# Approximate values from a learned model for materials that may not exist (not calculations)

CrO₆Rh₂ (P-31m) was studied in ML-r2SCAN, where its charge-current spin polarization Pj equals 96 %.
Within ML-r²SCANh, B18Mo2O30(SO6) (Pmc21) is found to have a mean atomic volume of 12 Å³ per atom.